# Surrogate-model predictions for materials that may not exist (not calculations)

formula, space group, functional, remark, highest Γ-point phonon frequency [cm-1]
intermetallic ScZr2Ir3, No. 164, ML-r²SCAN, without LO-TO splitting, 237
potassium nickel antimonide (KNiSb), No. 129, ML-r2SCAN+rVV10, without LO-TO splitting, 212
Ag2ZnGeTe2S2, No. 5, ML-r²SCAN, without LO-TO splitting, 343
CaMnCr6O10, Cmcm, ML-r2SCAN+U, without LO-TO splitting, 694
Y6Sc3AlGa2S18, No. 148, ML-r²SCAN, without LO-TO splitting, 400
intermetallic La3Pt7Cu2, No. 31, ML-r²SCAN, without LO-TO splitting, 238
Sr2In(BO3)2, No. 12, ML-r²SCAN, without LO-TO splitting, 1304
RbCrP2Se7, P63/m, ML-r2SCAN+rVV10, without LO-TO splitting, 490
beryllium zinc telluride (BeZnTe2), No. 26, ML-r2SCAN+rVV10, without LO-TO splitting, 473
barium yttrium oxide (Ba5Y2O10), No. 166, ML-r²SCAN, without LO-TO splitting, 849
CrAsO4, No. 74, ML-r2SCAN+U, without LO-TO splitting, 939
Sr3Cu2O7, I4/mmm, ML-r²SCAN, without LO-TO splitting, 555
cesium lanthanum selenide (CsLaSe2), No. 166, ML-HSE06+D3, without LO-TO splitting, 171
BaZrZn2Cd6Te11, No. 121, ML-r2SCAN+rVV10, without LO-TO splitting, 215
LiBe4AgB2S4O4, No. 4, ML-r2SCANh, without LO-TO splitting, 1245
Cr2GeO5, I41/amd, ML-r2SCAN+U, without LO-TO splitting, 861
CSi2Ge2, No. 139, ML-r²SCAN, without LO-TO splitting, 715
CaTeO3·H2O, No. 14, ML-r2SCAN+rVV10, without LO-TO splitting, 3486
strontium aluminum sulfide (SrAl2S4), No. 97, ML-r2SCAN+rVV10, without LO-TO splitting, 513
YBi(DyO3)2, No. 148, ML-r²SCAN, without LO-TO splitting, 592
CaGe3Ru8, P-4m2, ML-r²SCAN, without LO-TO splitting, 292
intermetallic CrIr4, No. 190, ML-r²SCAN, without LO-TO splitting, 229
magnesium nickel rhodium oxide (Mg13Ni3Rh2O19), No. 2, ML-r2SCAN+U, without LO-TO splitting, 633
KSeF5, Pnma, ML-r²SCAN, without LO-TO splitting, 649